Machine-learning estimates, not calculations

ML-estimated r2SCAN+rVV10 predicts that W(110)/NbSi$_2$(11$\bar{2}$1) (C40 type) (remark: this method has passed no lab check, and failed one on pairs that react) has a work of separation of 4.62 J/m². ML-estimated r2SCAN+rVV10 predicts that C2/m In2Si2O7(010) on Fm-3m Cs2PtCl6(111) has a work of separation of 0.57 J/m².